# Values estimated by a neural network for materials that may not exist

Calculations on ordered CsMgSb0.5P0.5 (P4mm) with ML-r2SCAN+rVV10 yield an effective mass of holes in the c direction of 10 m_e.
With ML-r2SCAN+U, we obtain for Sr3Fe2HfO8 (C2/c) an effective mass of holes in the c direction of 3 m_e.
Calculations on Rb3MoO(SH)S3 (Pmn21) with ML-r2SCAN+rVV10 yield an effective mass of holes in the c direction of 9 m_e.
Calculations on CsYCr2O8 (P-3m1) with ML-r²SCAN yield an effective mass of holes in the c direction of 10 m_e.
Calculations on MgPuBr6 (P-31m) with ML-r2SCAN+rVV10 yield an effective mass of holes in the c direction of 1.6 m_e.
With ML-r²SCAN, we obtain for Rb2YLuPt4S9 (Pm) an effective mass of holes in the c direction of 2.2 m_e.
With ML-r²SCAN, we obtain for C20H11ClN2O3 (P-1) an effective mass of holes in the c direction of 4 m_e.
With ML-r2SCAN+U, we obtain for Cs3Pa6Mn13Cl42 (Pbam) an effective mass of holes in the c direction of 23 m_e.
With ML-r²SCAN, we obtain for RaSr2MgGe2O8 (P-3m1) an effective mass of holes in the c direction of 2.9 m_e.
With ML-r²SCAN, we obtain for K2SiH5F (I4mm) an effective mass of holes in the c direction of 2.3 m_e.
With ML-r²SCAN, we obtain for La2HfTe5 (Pnma) an effective mass of holes in the c direction of 0.5 m_e.
Calculations on Sc2Pb2O7 (Pnnm) with ML-r2SCAN+U yield an effective mass of holes in the c direction of 3 m_e.
With ML-r²SCAN, we obtain for Cs3NaLi4Pd2Se2O12 (P-1) an effective mass of holes in the c direction of 12 m_e.
Calculations on Li4CaNi3F12 (P21) with ML-r2SCAN+U yield an effective mass of holes in the c direction of 16 m_e.
With ML-r2SCAN+rVV10, we obtain for POF3 (P42/mnm) an effective mass of holes in the c direction of 7 m_e.
With ML-r²SCAN, we obtain for Cs7Ca2H11 (C2/m) an effective mass of holes in the c direction of 1.9 m_e.
With ML-r2SCAN+U, we obtain for Ti3Mn2Fe7GeO18 (P4mm) an effective mass of holes in the c direction of 16 m_e.
With ML-r2SCAN+rVV10, we obtain for Rb2AgYCl6 (R3) an effective mass of holes in the c direction of 4 m_e.
With ML-r2SCAN+U, we obtain for CsTlCoCl4 (P21/m) an effective mass of holes in the c direction of 7 m_e.
With ML-r²SCAN, we obtain for Ca3Mn2O5Cl2 (P212121) an effective mass of holes in the c direction of 14 m_e.
With ML-r2SCAN+rVV10, we obtain for Ba2ScInSe5 (Cmc21) an effective mass of holes in the c direction of 1.8 m_e.
Calculations on Mg2VO4Cl (Pbcm) with ML-r²SCAN yield an effective mass of holes in the c direction of 6 m_e.
Calculations on Ba4CdAl2Te6F4 (Pnma) with ML-r²SCAN yield an effective mass of holes in the c direction of 4 m_e.
With ML-r2SCAN+rVV10, we obtain for Si2RaGeS6 (Fdd2) an effective mass of holes in the c direction of 5 m_e.